Estimated by a model fitted to DFT

compound; method; remark; result
film of SrCu2O2(100) [I41/amd] on NiF2(110) [P42/mnm]; ML-estimated r2SCAN+rVV10; -; ideal work of separation (W_sep) 0.88 J m-2
film of CuMnAs(001) [P4/nmm] on Ba2CaWO6(110) [I4/m]; ML-estimated r2SCAN+rVV10; this method failed a lab check: work of separation; ideal work of separation (W_sep) 1.17 J m-2
I-43d Y2C3(100) on P4/nmm Ba2OTe(001); ML-estimated r2SCAN+rVV10; this method failed a lab check: work of separation; ideal work of separation (W_sep) 0.57 J m-2
Fm-3m ThSe(100) on I41md NbP(001); ML-estimated r2SCAN+rVV10; -; ideal work of separation (W_sep) 2.41 J m-2
P4/mbm V3B2(201) on Pm-3m SrZrO3(100); ML-estimated r2SCAN+rVV10; this method failed a lab check: work of separation; ideal work of separation (W_sep) 2.06 J m-2
Im-3m Li(110) on F-43m TaRuSb(100); ML-estimated r2SCAN+rVV10; this method failed a lab check: work of separation; ideal work of separation (W_sep) 1.91 J m-2
Fd-3m Bi2Ru2O7(100) on P6/mmm SrAg5(11-21); ML-estimated r2SCAN+rVV10; -; ideal work of separation (W_sep) 1.94 J m-2
film of LaZn5(10-10) [P6/mmm] on RbNdS2(0001) [R-3m]; ML-estimated r2SCAN+rVV10; this method failed a lab check: work of separation; ideal work of separation (W_sep) 0.38 J m-2
Fm-3m Pd(110) on C2/m ZnV2O6(001); ML-estimated r2SCAN+rVV10; this method failed a lab check: work of separation; ideal work of separation (W_sep) 1.14 J m-2
P3121 GaAsO4(01-12) on P3121 GeO2(10-11); ML-estimated r2SCAN+rVV10; -; ideal work of separation (W_sep) 2.32 J m-2
film of TiC(100) [Fm-3m] on HfN(100) [Fm-3m]; ML-estimated r2SCAN+rVV10; -; ideal work of separation (W_sep) 4.8 J m-2
film of Ti3AlC2(0001) [P63/mmc] on Nb5N6(0001) [P63/mcm]; ML-estimated r2SCAN+rVV10; -; ideal work of separation (W_sep) 2.15 J m-2
film of V8N(100) [P42/mnm] on AgGaTe2(110) [I-42d]; ML-estimated r2SCAN+rVV10; this method failed a lab check: work of separation; ideal work of separation (W_sep) 2.59 J m-2
film of TiN(100) [Fm-3m] on Ca2PI(10-14) [R-3m]; ML-estimated r2SCAN+rVV10; this method failed a lab check: work of separation; ideal work of separation (W_sep) 0.58 J m-2
Sr(001) on Mo-ended Mo3Si(110) (A15 structure); ML-estimated r2SCAN+rVV10; this method has passed no lab check, and failed one on pairs that react; separation work 2.28 J m-2
film of Cu(111) [Fm-3m] on Rb2PbCl6(111) [Fm-3m]; ML-estimated r2SCAN+rVV10; this method failed a lab check: work of separation; ideal work of separation (W_sep) 1.52 J m-2